Machine-learning estimates, not calculations

1. polar orthorhombic HfO2, sodium in place of one hafnium atom paired with an extra, interstitial nitrogen atom: ML-HSE06 charge-conserving binding energy for Na_Hf(-1) + N_i(+2) → Na_Hf–N_i(+1) 2.45 eV